Estimates for ideal, clean interfaces

Cmce Ga(100) on Pnma GeS(100) / surrogate r2SCAN+rVV10 (remark: this method failed a lab check: work of separation) / work of separation: 0.58 J/m²